According to ML-r2SCAN+rVV10 with HSE06 band edges, monolayer SnSe on WSi2(110) (remark: this method failed a lab check) has a Schottky barrier to the conduction band of 0.58 eV. At the ML-r2SCAN+rVV10 with HSE06 band edges level, monolayer WSSe (S side down) on CoSi2(110) (remark: this method failed a lab check) shows a Schottky barrier to the conduction band of 0.58 eV. At the ML-r2SCAN+rVV10 with HSE06 band edges level, ML MoTe₂ in contact with Mo(100) (remark: this method failed a lab check) shows a Schottky barrier to the conduction band of 0.68 eV. According to ML-r2SCAN+rVV10 with HSE06 band edges, monolayer ZrSe3 on MoSi2(110) (remark: this method failed a lab check) has a Schottky barrier to the conduction band of 0.30 eV.